CsBaScTe3 in Cmcm, No. 63
functional: ML-r²SCAN+rVV10
CBM effective mass: 0.89 m0

CaMgSi2P4 in I-4, No. 82
functional: ML-DFT (r2SCAN)
r2SCAN high-frequency relative permittivity: 8.3